# Approximate values from a learned model for possibly hypothetical materials (not first-principles results)

triclinic Te4O7 (P-1), (110)-oriented surface, from the bulk band edges / ML-HSE06 / VBM depth below vacuum 6.18 eV
amorphous 59SrO-36ZrO2-5TiO2 (mol%) / ML-r²SCAN+rVV10 (remark: a learned potential made the glass) / energy of formation -3.39 eV per atom
β-Al0.5In0.5GaO3/β-In0.25Ga1.75O3 on β-Ga2O3(−201) / an ML model of a dielectric-dependent hybrid + spin-orbit coupling (remark: this method failed a lab check) / conduction band step from β-Al0.5In0.5GaO3 to β-In0.25Ga1.75O3 -0.14 eV
trigonal YSc2N3 (P-3m1), interstitial Li atom / ML-DD-RSH-CAM (remark: further charges may be stable) / ε(+1/0) − E_v 0.92 eV
orthorhombic SrRh2Ga2 (Fddd) / ML-r2SCAN / estimated electronic band gap 0.00 eV
monoclinic Lu2Hf2CoCu3O12 (P21/c) / ML-r2SCAN / formation energy per atom -2.47 eV per atom
La2Si2O7 (C2/c), (010) surface, from the bulk band edges / ML-HSE06 / VBM depth below vacuum 6.11 eV
amorphous 72SiO2-23SrO-5TiO2 (mol%) / ML-r2SCAN (remark: a learned potential made the glass) / estimated energy gap including band tails 3.49 eV
monoclinic Al4SnO7 (C2/c), (010)-oriented surface, from the bulk band edges / ML-HSE06 / VBM depth below vacuum 6.70 eV
triclinic GeTa(VO4)3 (P1) / ML-r2SCAN / shear modulus μ 43.0 GPa
monoclinic Pd2PtW3O12 (C2/m), (100)-oriented surface / ML-r2SCAN / surface energy γ 0.46 J m-2
In0.5Ga0.5As0.9375P0.0625/Al0.4375Ga0.5625As0.4375P0.5625 on GaAs(001) / ML-HSE06 + spin-orbit coupling (remark: this method failed a lab check) / conduction band step from In0.5Ga0.5As0.9375P0.0625 to Al0.4375Ga0.5625As0.4375P0.5625 0.45 eV